- monoclinic NaCaB5O9 [P2_1/c]: ML-r²SCAN volume per atom 10.5 Å3/atom
- In4AuBi [F-43m]: ML-r²SCAN volume per atom 27.1 Å3/atom